Task: estimate the ML-r2SCAN+rVV10 with HSE06 band edges result for rock salt-structured sodium fluoride (001) covered by cerium(111).
Answer: barrier height Φ_Bn 1.9 eV

Q: What does ML-r2SCAN+rVV10 with HSE06 band edges give for Fe(110) on LaGaO3(010) (orthorhombic perovskite structure)?
A: The barrier height Φ_Bn is 2.4 eV.

Task: estimate the ML-r2SCAN+rVV10 with HSE06 band edges result for W(110) on Zr-ended CaZrO3(010) (orthorhombic perovskite structure).
Answer: barrier height Φ_Bn 1.9 eV

Q: What does ML-r2SCAN+rVV10 with HSE06 band edges give for Cd(0001) on Al2O3(11−20) (corundum structure)?
A: The barrier height Φ_Bn is 2.6 eV.

Q: What does ML-r2SCAN+rVV10 with HSE06 band edges give for X2 oxyorthosilicate-structured yttrium orthosilicate (−111) covered by cobalt(0001)?
A: The barrier height Φ_Bn is 2.9 eV.

Q: What does ML-r2SCAN+rVV10 with HSE06 band edges give for titanium dioxide (001) (anatase type) covered by lead(111)?
A: The barrier height Φ_Bn is 0.1 eV.

Task: estimate the ML-r2SCAN+rVV10 with HSE06 band edges result for alumina(0001) (corundum type) covered by rhodium(111).
Answer: barrier height Φ_Bn 5.7 eV

Task: estimate the ML-r2SCAN+rVV10 with HSE06 band edges result for rock salt-structured scandium nitride (001) covered by rhenium(0001).
Answer: barrier height Φ_Bn -0.2 eV